Estimates, from a fitted model

compound | ML-estimated band gap E_g [eV]
BaHg2Se5Zn2, 1.66
LiHgAsS3, 2.26
C2/c Rb2Si2S5, 3.87
Na6PS5Br, 3.32
Sm2Ge2Te4O, 0.67
Cd4Cr5KS12, 1.43
Gd2K2Sb2S9, 1.97
FeScMo3O9, 1.01
Au6Mo3Ba8S23Cl6, 1.81
Cs2AgBi0.12Sb0.88Br6, 2.14
Ce0.98La0.02O1.95, 3.25
Fm-3m Mn0.89Ag0.11Se, 1.95
W2Ag5ErSe10, 1.36
Zn0.5Fe0.5Al2Se4, 2.28
SrAlO2Cl, 6.27
Ba0.05Zn0.95Si2O5, 6.36
SmTeI, 1.93
Cs0.3K2.7Al3P4S16, 3.33
Sr2Ge0.03Si0.97Te2S2, 1.98
In6Tl8Ti3Yb2Se22, 1.20
AlBeKH6, 4.62
CrNO4Sn, 2.31
La2Cs3Cl9, 6.91
Ru0.9Hf0.1Se1.92, 0.85
SbNaSe, 1.15
Na12LaAs2S10Br5, 2.73
GaNaTe2O6, 4.18
As0.44P0.56, 0.22
Na1.6Li0.4SiTeO6, 4.65
NbLi3S4, 3.12
P0.01W0.99Se2, 1.56
HgP, 0.79